At the ML model of a dielectric-dependent hybrid + SOC level, the Pb0.5Ca0.5SnO3–Ca0.5Ba0.5TiO3 heterointerface, coherently strained to (001)-oriented SrTiO3 (remark: this method failed a lab check) shows a VBO (Ca0.5Pb0.5SnO3 − Ba0.5Ca0.5TiO3) of 0.7 eV. At the ML-r2SCAN with HSE06 band edges level, a Se_O center in AlGeO3 (P-31m) (growth conditions most conducive to defect formation) (remark: further charges may be stable) shows a formation energy ΔEf with the Fermi level at the center of the bandgap of 2.2 eV. At the ML model of the study of adsorption in HSE06+D4 (starting from r2SCAN+rVV10's structures) level, the (100) surface of IrTe2 (iridium ditelluride) (Pa-3) shows a CO adsorption energy (HSE06+D4) of -1.2 eV. At the ML-r2SCAN+rVV10 with HSE06 band edges level, magnesium tungstate (010) (P2/c) deposited on bismuth selenide (0001) (R-3m) shows a VBO (MgWO4 − Bi2Se3) of -2.0 eV. According to ML-r2SCAN+U, TbHoO3 (Pnma) (calculated at 300 K) has a phonon thermal conductivity of the isotopically pure crystal of 1.7 W/mK. According to ML-DFT (r2SCAN), CuCr2B4 (Immm) has a ΔHf of -0.2 eV/atom. According to ML-r2SCAN+D3, amorphous Ga–Ge–Si–Te (39 at.% Ga, 4 at.% Ge, 21 at.% Si and 36 at.% Te) (remark: a learned potential made the glass) has an estimated bandgap without tail states of 1.4 eV. At the ML-r2SCAN with HSE06 band edges level, a F_O center in Ba8In8O19 (Cm) (growth conditions most conducive to defect formation) (remark: further charges may be stable) shows a formation energy ΔEf with the Fermi level at the center of the bandgap of 0.2 eV.